Surrogate-model predictions for known or invented materials (not simulated directly)

crystal  space group  functional  result
Ag21Al7As4Ca8Rh13  #155  ML-DFT (r2SCAN)  interband ε_2 at 2 eV 16.0
CsK2Au3As2  R-3m  ML-r2SCAN + spin-orbit coupling  spin splitting ΔE_VB 0.00 meV